Machine-learning estimates, not calculations

Formula & Space group & Case & Method & Result \\
\hline
ZrO2 & P42/nmc & migration of interstitial Fe, tetragonal, charge +1 & ML-r2SCAN & kinetic barrier to long-range diffusion 1.85 eV \\
ZnSe & - & +2 state of diffusing C interstitials, zinc-blende & ML-HSE06 & kinetic barrier to long-range diffusion 1.04 eV \\
TiN & Fm-3m & zinc migration by the vacancy mechanism, rock-salt, on N's site, paired with a vacancy of N & surrogate r2SCAN & hopping barrier for long-range diffusion 3.37 eV \\
YF3 & Pnma & B interstitial carrying total charge +3, orthorhombic & estimated r2SCAN & migration barrier 1.23 eV \\
In2O3 & - & H in interstitial configuration carrying total charge +1, bixbyite & ML-predicted HSE06 & energy barrier for diffusion (excluding formation) 0.99 eV \\
BAs & - & B-site Ni with an adjacent B vacancy in the +1 charge state, zinc-blende & ML-predicted r2SCAN & rate-limiting migration barrier 3.29 eV \\
GaN & P63mc & As interstitial [+5], wurtzite & estimated r2SCAN & energy barrier for diffusion (excluding formation) 2.08 eV \\
monoclinic HfO2 & - & In on interstitial sites [+1] & estimated r2SCAN & diffusion barrier 2.2 eV \\
Hf0.5Zr0.5O2 in hafnia's polar orthorhombic form, with Hf and Zr in alternate (001) planes & - & Re(i)^+3 & ML-estimated r2SCAN & migration barrier 2.48 eV \\
CdTe & - & -1 state of diffusing I interstitials, zinc-blende & ML-HSE06 & rate-limiting migration barrier 0.88 eV \\
wurtzite ZnO & - & interstitial Cu atoms in the +2 charge state & ML-estimated r2SCAN & kinetic barrier to long-range diffusion 0.57 eV \\
rhombohedral YOF & - & Ti in interstitial configuration carrying total charge 0 & ML-estimated HSE06 & rate-limiting migration barrier 1.59 eV \\
rock-salt MgO & - & Mn atom at an interstitial site with charge +3 & estimated r2SCAN & migration barrier 1.16 eV \\
zinc-blende ZnS & - & La_Zn–V_Zn complex, q = -1 & ML-estimated r2SCAN & migration energy 1.74 eV \\
CaF2 & Fm-3m & Sr migration by the vacancy mechanism, fluorite-type, on Ca's site, paired with a vacancy of Ca, charge -2 & ML-estimated HSE06 & activation energy for migration 2.54 eV \\
Si3N4 & - & diffusing C interstitials in charge state -2, β-phase & surrogate r2SCAN & rate-limiting migration barrier 1.06 eV \\
SnO2 & P42/mnm & interstitial Cr atom with charge +1, rutile & ML-r2SCAN & activation energy for migration 0.34 eV \\
LiTaO3 & - & Sc(i) [+1], rhombohedral & surrogate r2SCAN & migration barrier 1.35 eV \\
GaAs & - & +2 state of diffusing C interstitials, zinc-blende & ML-predicted r2SCAN & migration enthalpy 1.03 eV \\
hafnon, HfSiO4 & - & Ge on interstitial sites in charge state -2 & ML-estimated HSE06 & kinetic barrier to long-range diffusion 0.84 eV \\
SnO & P4/nmm & In migration by the interstitial mechanism, tetragonal, charge +1 & ML-estimated r2SCAN & migration barrier 0.82 eV \\
TiO2 & I41/amd & H_i in charge state -1, anatase & ML-estimated r2SCAN & energy barrier for diffusion (excluding formation) 0.76 eV \\
zinc-blende GaP & - & Ru on interstitial sites with charge +4 & surrogate r2SCAN & migration barrier 1.8 eV \\
C & Fd-3m & Ni migration by the interstitial mechanism, diamond-cubic, charge +1 & estimated HSE06 & activation energy for migration 0.39 eV \\